Estimates for ideal, clean interfaces

crystal  functional  remark  work of separation [J/m²]
CsGeI3 (11-20) (R3m)/LaYO3 (100) (Pnma)  ML-predicted r2SCAN+rVV10  -  0.45
I4/mmm Pt2Si(100) on F-43m TiPtSn(100)  ML-predicted r2SCAN+rVV10  this method failed a lab check: work of separation  2.69
ZnGeP2 (110) (I-42d)/AgAlS2 (110) (I-42d)  ML-predicted r2SCAN+rVV10  -  0.97
Pm-3n Nb3Pt(100) on P63/mmc TiSe(10-10)  ML-predicted r2SCAN+rVV10  -  2.8
Pmmn TaNi3(100) on Cmce Ga(100)  ML-predicted r2SCAN+rVV10  -  3.32
TbAs (100) (Fm-3m)/ZnP2 (001) (P43212)  ML-predicted r2SCAN+rVV10  this method failed a lab check: work of separation  0.76
Ccce AuSn4(110) on P6/mmm TiB2(10-12)  ML-predicted r2SCAN+rVV10  -  2.48
GeO2 (100) (P42/mnm)/AuI (001) (P42/ncm)  ML-predicted r2SCAN+rVV10  -  0.21